A fitted model's guesses (not first-principles results).

ML-DFT (r2SCAN) run on La3Ag2Al4 (C2/m) (remark: probably metallic, and in good metals electrons carry most of the heat) finished: κ_min = 0.609 W/m-K
ML-r²SCAN+rVV10 run on Rb3Tl3SnGe2Se6O3 (P31c) finished: κ_min = 0.319 W/m-K
ML-r²SCAN+U run on MgMn2V8IrO26 (Pm) (remark: probably metallic, and in good metals electrons carry most of the heat) finished: κ_min = 1.12 W/m-K
ML-DFT (r2SCAN) run on NiSi2Co9 (R3m) (remark: probably metallic, and in good metals electrons carry most of the heat) finished: κ_min = 1.48 W/m-K
ML-r²SCAN+rVV10 run on Cs2Nb3Sb3 (P-3) (remark: probably metallic, and in good metals electrons carry most of the heat) finished: κ_min = 0.331 W/m-K
ML-r²SCAN+U run on Mn4WH2Ti4B2O18 (P-1) finished: κ_min = 1.60 W/m-K
ML-DFT (r2SCAN) run on V5Mo4Ca (P4/mmm) (remark: probably metallic, and in good metals electrons carry most of the heat) finished: κ_min = 0.93 W/m-K
ML-DFT (r2SCAN) run on CsNa2 (P63/mmc) (remark: probably metallic, and in good metals electrons carry most of the heat) finished: κ_min = 0.210 W/m-K
ML-DFT (r2SCAN) run on In3Rh4Ge (P4/mmm) (remark: probably metallic, and in good metals electrons carry most of the heat) finished: κ_min = 0.84 W/m-K
ML-DFT (r2SCAN) run on La3BeO6 (P2/m) (remark: probably metallic, and in good metals electrons carry most of the heat) finished: κ_min = 0.98 W/m-K
ML-DFT (r2SCAN) run on CaBi2In9 (P4/mmm) (remark: probably metallic, and in good metals electrons carry most of the heat) finished: κ_min = 0.295 W/m-K
ML-DFT (r2SCAN) run on LuAlPd12W2Au3 (Cm) (remark: probably metallic, and in good metals electrons carry most of the heat) finished: κ_min = 0.761 W/m-K
ML-DFT (r2SCAN) run on Pb3Tl (Pm-3m) (remark: probably metallic, and in good metals electrons carry most of the heat) finished: κ_min = 0.222 W/m-K
ML-DFT (r2SCAN) run on Sr4Y (I4/mmm) (remark: probably metallic, and in good metals electrons carry most of the heat) finished: κ_min = 0.260 W/m-K
ML-DFT (r2SCAN) run on BaSrCuS3 (C2/m) (remark: probably metallic, and in good metals electrons carry most of the heat) finished: κ_min = 0.596 W/m-K
ML-DFT (r2SCAN) run on VMn2B4 (Immm) (remark: probably metallic, and in good metals electrons carry most of the heat) finished: κ_min = 2.97 W/m-K